- rhombohedral Cr3Na4H3F16 (space group R-3, No. 148): ML-r2SCAN+U conduction-band effective mass 20.3 m_0
- monoclinic Sc10Sb3Te3 (space group P2_1/m, No. 11): ML-GGA-PBEsol room-temperature resistivity 115 uOhm cm
- orthorhombic Bi3LaCaO7 (space group Cmm2, No. 35): ML-r²SCAN G 28.9 GPa
- monoclinic Bi3Se3S (space group P2_1/m, No. 11): ML-r2SCAN+rVV10 predicted band gap Eg 0.00 eV
- amorphous germanium-arsenic-sulfur (34 at.% Ge, 34 at.% As and 32 at.% S): ML-r2SCAN+rVV10 (remark: a learned potential made the glass) density 4.08 g/cm^3
- monolayer MoSSe (Se side down) on CoSi2(111): ML-r2SCAN+rVV10 with HSE06 band edges (remark: this method failed a lab check) barrier height ΦBn 1.41 eV
- trigonal Hf2GaInSe6 (space group P3m1, No. 156): ML-r2SCAN+rVV10 r2SCAN-BTE orientationally averaged lattice thermal conductivity at 300 K in the isotopically pure limit 2.66 W/(m·K)
- orthorhombic OsY3 (space group Pnma, No. 62): ML-r²SCAN incompressibility 65 GPa
- MgPd4Zn2Si (space group P4/mmm): ML-r²SCAN room-temperature resistivity 11.5 uOhm cm
- monoclinic Zn5Pd2Sc4 (space group P2/m, No. 10): ML-r²SCAN predicted band gap Eg 0.00 eV
- bilayer Nb2NiSe6: ML-r2SCAN+rVV10 (remark: this method failed a lab check) work of separation W_sep 0.347 J m-2
- HgMg3Se4 (space group P-43m): ML-r2SCAN and r2SCAN+rVV10 low-frequency dielectric constant 9.2